trigonal In₂Ga₆Ni₂Te₂Pd₁₃ [P3̄m1, no. 164] was studied in ML-r²SCAN, where its real permittivity ε′ at 633 nm equals -6.
Within ML-r2SCAN+rVV10, monoclinic Mg₂BeO₃ [Cc, no. 9] is found to have a volume of 9.8 Å³/atom.